compound; symmetry; case; method; remark; charge-state transition level (0/+) referenced to the VBM [eV]
orthorhombic Hg2ZnS3; Cmc21, orthorhombic; hydrogen interstitial defect (H(i)); ML-DD-RSH-CAM; further charges may be stable; 1.62
SrBi2Nb2O9; Cmc21; interstitial H; ML-r2SCAN with HSE06 band edges; further charges may be stable; 3.41